Estimates, from a fitted model

Columns: ML-estimated band gap [electronvolts]; ML-estimated incompressibility [GPa]; ML-estimated thermal conductivity [W/(m K)]
P2Pr2Rb2S9 (space group C2/m) | 3.22 25 1.0
Ca5CdSb4 | 1.12 41 1.4
GdInLa4Se9 | 1.58 64 0.68
CaO8P2Si | 7.98 90 3.8
Rb2Sn0.5Si0.5As2S6 | 2.10 18 0.69
Pt0.94Pd0.06Se2 | 0.91 50 4.6
Ge0.06Te0.37Pb0.63Se0.94 | 0.56 34 0.48
Sm2Te2CuSe2O14 (space group P-1) | 3.00 62 2.2
KMg4Mn2Ga5Se14 | 2.59 37 1.3
NaInCl4 | 4.86 14 1.1
C0.94Ge0.06 | 4.32 330 360
ScPS4 (scandium thiophosphate) | 2.52 28 3.3
CdEuSe4Si | 2.42 40 1.1
B66Er | 0.92 200 58
CdCsS4Sb | 2.52 17 0.77
ZnIn1.84Ga0.16S4 | 2.78 62 3.1